These calculated values have been blurred a little, so none is exact

{"formula": "zinc-blende GaP", "sg": "F-43m", "case": "Cd on Ga's site next to Cd on Ga's site", "xc": "approximate HSE06", "transition level below conduction band (-1/-2) [eV]": 2.08}